Machine-learning estimates, not calculations

Calculations on Hf_{i} migration in zinc-blende ZnSe (singly positive) with ML-predicted r2SCAN meta-GGA yield a migration barrier of 1.51 eV. Calculations on Br_{i} migration in rhombohedral LaAlO3 (singly positive) with ML-estimated r2SCAN meta-GGA yield a migration barrier of 1.55 eV. With estimated r2SCAN meta-GGA, we obtain for Fe_{i} migration in rhombohedral LiTaO3 (triply positive) a migration barrier of 2.16 eV. Calculations on migration of the S_{O}–Vac_{O} pair in wurtzite BeO (net charge 0) with ML-predicted r2SCAN meta-GGA yield a migration barrier of 5.15 eV. Calculations on migration of the Sr_{Si}–Vac_{Si} pair in 3C-SiC (net charge -4) with estimated r2SCAN meta-GGA yield a migration barrier of 4.19 eV. With surrogate r2SCAN meta-GGA, we obtain for P migration by the interstitial mechanism in ZnTe in F-43m (zinc-blende, charge +3) a migration barrier of 1.11 eV. With surrogate HSE06 hybrid DFT, we obtain for Ti migration by the interstitial mechanism in ZnO in P63mc (wurtzite, charge +4) a migration barrier of 1.45 eV. Calculations on As_{i} migration in θ-Al2O3 (net charge +5) with ML-HSE06 hybrid DFT yield a migration barrier of 2.21 eV. With estimated HSE06 hybrid DFT, we obtain for H_{i} migration in tetragonal SrTiO3 (singly negative) a migration barrier of 0.93 eV. With surrogate HSE06 hybrid DFT, we obtain for Bi_{i} migration in zinc-blende AlAs (singly positive) a migration barrier of 1.2 eV. With surrogate r2SCAN meta-GGA, we obtain for Lu_{i} migration in ordered ferroelectric Hf0.5Zr0.5O2 (triply positive) a migration barrier of 2.37 eV. With surrogate HSE06 hybrid DFT, we obtain for migration of the Ni_{Ga}–Vac_{Ga} pair in wurtzite GaN (triply negative) a migration barrier of 2.05 eV.